Crystal  Symmetry  Functional  Remark  Result
CuZn(110) on Li2O(111) (antifluorite structure)  -  ML-r²SCAN+rVV10  this method failed a lab check  W_sep 0.53 J/m^2
Au₅Cu₆Ir(106) surface  P4/mmm  ML-DFT-r2SCAN  -  E_vac − E_F 5.03 eV
Nb₃Sn in contact with GaN (0001)  -  ML-r²SCAN with HSE06 band edges  this method failed a lab check  electron Schottky barrier 0.68 eV
As₂Ca₂Mn  Cmc2₁  ML-DFT-r2SCAN  -  rigidity modulus 30.7 GPa